Learned estimates of DFT results for materials that may not exist (not first-principles results)

ML-r2SCAN gives TlBaSrBiCu2O7 (space group Pm) an effective mass of holes of 0.6 m0.
ML-r²SCAN+rVV10 predicts that C12H26Cl2N2O4Ac (space group P-1) has an effective mass of holes of 13 m0.
ML-r2SCAN predicts that AlNi2Hf2Sb (space group I-42d) has an effective mass of holes of 1.2 m0.
ML-r²SCAN+U predicts that CrMg2NO6 (space group P21/m) has an effective mass of holes of 6 m0.
ML-r2SCAN predicts that MgPbRb2F6 (space group Fm-3m) has an effective mass of holes of 2.4 m0.
ML-r²SCAN+U+rVV10 gives VPuK3Cl10 (space group C2/m) an effective mass of holes of 8 m0.
ML-r2SCAN predicts that ScMnS2 (space group Pnma) has an effective mass of holes of 1.9 m0.
ML-r²SCAN+rVV10 gives C16H10FAsOS (space group P-1) an effective mass of holes of 8 m0.
ML-HSE06 with spin-orbit coupling where it matters, averaged at 300 K predicts that AlSi3C3Sb (space group Pmn21) (carriers: holes) has an average hole effective mass (HSE06) of 0.4 m0.
ML-r²SCAN+rVV10 predicts that HfAgCsTe3 (space group P21/m) has an effective mass of holes of 0.5 m0.
ML-r²SCAN+rVV10 gives C34H20CaO8 (space group P-1) an effective mass of holes of 12 m0.
ML-r²SCAN+U predicts that TaCuSr2O6 (space group C2/m) has an effective mass of holes of 1.3 m0.
ML-r2SCAN predicts that AgGaGeO4 (space group R-3) has an effective mass of holes of 11 m0.
ML-r2SCAN gives Pb2SnMg6S9 (space group P21) an effective mass of holes of 0.6 m0.
ML-r2SCAN predicts that SnGaBaH (space group P3m1) has an effective mass of holes of 0.24 m0.
ML-r2SCAN gives PdCa2O4 (space group Cc) an effective mass of holes of 4 m0.
ML-r²SCAN+rVV10 gives Fr2NaInBr6 (space group Fm-3m) an effective mass of holes of 2.0 m0.
ML-r2SCAN gives Li4ThSe4 (space group C2/m) an effective mass of holes of 1.3 m0.
ML-r2SCAN gives ScMoO4Br (space group P-1) an effective mass of holes of 1.7 m0.
ML-r²SCAN+rVV10 predicts that KNaGdScS4 (space group P21/m) has an effective mass of holes of 1.0 m0.
ML-r²SCAN+rVV10 gives Si11H9F2BaO3 (space group P21/c) an effective mass of holes of 1.7 m0.
ML-r2SCAN predicts that Y2MoSiO8 (space group I-4) has an effective mass of holes of 5 m0.
ML-r²SCAN+rVV10 predicts that Bi4Sc2Ra3 (space group C2/m) has an effective mass of holes of 0.9 m0.
ML-r²SCAN+rVV10 predicts that NpAgRbCl6 (space group P-31c) has an effective mass of holes of 21 m0.
ML-r2SCAN predicts that PdLi4Te2S8 (space group P-1) has an effective mass of holes of 1.3 m0.
ML-r2SCAN predicts that Zn2GaAsS2 (space group Cmc21) has an effective mass of holes of 0.6 m0.
ML-r²SCAN+U gives Ti4Fe4NiO14 (space group C2/c) an effective mass of holes of 21 m0.
ML-r2SCAN predicts that VLi3S4 (space group I-42m) has an effective mass of holes of 1.8 m0.
ML-r²SCAN+rVV10 gives InGdSr2S5 (space group P-6) an effective mass of holes of 1.5 m0.
ML-r²SCAN+rVV10 gives HfO2F2 (space group P-1) an effective mass of holes of 5 m0.
ML-r2SCAN predicts that HfGe8Si7 (space group F-43m) has an effective mass of holes of 0.4 m0.
ML-r2SCAN predicts that Li4SiO4 (space group Cmcm) has an effective mass of holes of 4 m0.